Machine-learning estimates, not calculations

Crystal & Symmetry & System & Functional & Migration barrier [eV] \\
\hline
TaC & Fm-3m & Cr migration by the vacancy mechanism, rock-salt, on Ta's site, paired with a vacancy of Ta & ML-predicted r²SCAN & 4.71 \\
Rh & Fm-3m & N migration by the vacancy mechanism, fcc, on Rh's site, paired with a vacancy of Rh & ML-r²SCAN & 1.28 \\
θ-Al$_{2}$O$_{3}$ & - & Mn–vacancy pair moving on the Al sublattice, singly positive & surrogate r²SCAN & 3.02 \\
monoclinic ZrO$_{2}$ & - & Co$_{\mathrm{i}}$ diffusion, net charge 0 & estimated HSE06 & 2.06 \\
diamond-cubic Si & - & W$_{\mathrm{i}}$ diffusion, singly positive & ML-predicted HSE06 & 1.9 \\
C54 TiSi$_{2}$ & - & F–vacancy pair moving on the Ti sublattice & surrogate r²SCAN & 3.88 \\
zinc blende GaP & - & Na$_{\mathrm{i}}$ diffusion, singly positive & ML-estimated r²SCAN & 1.06 \\
rutile SnO$_{2}$ & - & Mo$_{\mathrm{i}}$ diffusion, net charge +6 & ML-r²SCAN & 1.34 \\
ZnS & F-43m & La migration by the interstitial mechanism, zinc-blende, charge +3 & ML-r²SCAN & 1.31 \\
3C-SiC & - & Mo–vacancy pair moving on the Si sublattice, net charge 0 & ML-predicted r²SCAN & 5.04 \\
CaF2 & Fm-3m & Sn migration by the interstitial mechanism, fluorite-type, charge +2 & estimated r²SCAN & 1.78 \\
β-Si$_{3}$N$_{4}$ & - & Zr$_{\mathrm{i}}$ diffusion, net charge +4 & surrogate HSE06 & 0.69 \\
bixbyite Y$_{2}$O$_{3}$ & - & W$_{\mathrm{i}}$ diffusion, triply positive & estimated r²SCAN & 2.06 \\
diamond-cubic C & - & Mo$_{\mathrm{i}}$ diffusion, doubly positive & surrogate HSE06 & 3.34 \\
rock salt TiN & - & W–vacancy pair moving on the N sublattice & ML-estimated r²SCAN & 3.98 \\
bixbyite Sc$_{2}$O$_{3}$ & - & Cd$_{\mathrm{i}}$ diffusion, doubly positive & ML-predicted r²SCAN & 1.24 \\
wurtzite AlN & - & Sb$_{\mathrm{i}}$ diffusion, triply positive & surrogate r²SCAN & 1.98 \\
rhombohedral YOF & - & Sn$_{\mathrm{i}}$ diffusion, doubly positive & estimated r²SCAN & 1.91 \\
β-Ga$_{2}$O$_{3}$ & - & Re–vacancy pair moving on the Ga sublattice, singly positive & estimated r²SCAN & 2.86 \\
La2O3 & P-3m1 & Cl migration by the interstitial mechanism, hexagonal, charge +1 & ML-estimated r²SCAN & 1.2 \\
α-quartz GeO$_{2}$ & - & Lu$_{\mathrm{i}}$ diffusion, singly positive & estimated r²SCAN & 1.68 \\
monoclinic HfO$_{2}$ & - & As–vacancy pair moving on the O sublattice, singly positive & ML-predicted r²SCAN & 2.83 \\
orthorhombic Si$_{2}$N$_{2}$O & - & Ru$_{\mathrm{i}}$ diffusion, net charge 0 & ML-r²SCAN & 0.84 \\
fluorite-type CoSi$_{2}$ & - & Mg–vacancy pair moving on the Si sublattice & estimated r²SCAN & 2.11 \\
zinc blende GaSb & - & Pd$_{\mathrm{i}}$ diffusion, singly positive & ML-estimated r²SCAN & 0.25 \\
fcc Ir & - & Pt–vacancy pair moving on the Ir sublattice & ML-predicted r²SCAN & 2.57 \\
Ge & Fd-3m & P migration by the interstitial mechanism, diamond-cubic, charge 0 & surrogate r²SCAN & 0.39 \\
zinc blende CdTe & - & O–vacancy pair moving on the Te sublattice, doubly positive & ML-HSE06 & 1.23 \\
rutile TiO$_{2}$ & - & Fe$_{\mathrm{i}}$ diffusion, net charge +4 & ML-predicted r²SCAN & 1.51 \\
WSe2 & P63/mmc & Zr migration by the interstitial mechanism, bulk 2H, charge +2 & ML-r²SCAN & 1.72 \\
zinc blende BAs & - & Mn$_{\mathrm{i}}$ diffusion, triply positive & estimated r²SCAN & 2.15 \\
MgO & Fm-3m & N migration by the interstitial mechanism, rock-salt, charge -3 & estimated r²SCAN & 2 \\